Estimates, from a fitted model

Columns: ML-estimated mean atomic volume [Å³]; ML-estimated thermal conductivity [W/(m K)]; ML-estimated Debye temperature [K]; ML-estimated heat of formation [eV/at.]
Cs2ReCl4: 34.1 0.67 124 -1.65
Sc$_{2}$Ir$_{2}$Sn: 18.40 17 258 -0.85
Li$_{3}$FeCl$_{6}$: 20.1 1.6 278 -1.68
Cs3ZnI5: 47.2 0.46 99.4 -1.50
Ba$_{2}$CaGd$_{2}$C$_{2}$O$_{10}$: 14.23 1.6 364 -3.02
YbGeN$_{4}$: 11.61 12 471 -0.53
LiFeCr2S8: 17.98 2.8 375 -0.71
Na2CdCl4 [P21/c]: 24.4 1.1 219 -1.80